{"formula": "CdY₂O₄", "sg": "Fd3̄m", "xc": "ML-r2SCAN", "static dielectric constant": 13.6}